# Estimates from a network trained on simulations for materials that may not exist

Compound & Space group & Case & Theory & Surface energy γ [J/m2] \\
\hline
Ti3TcC4 & R-3m & (10-11) surface & ML-r2SCAN+rVV10 & 3.40 \\
MnNiAs$_2$ & P-3m1, No. 164 & (0001) slab & ML-r2SCAN & 1.06 \\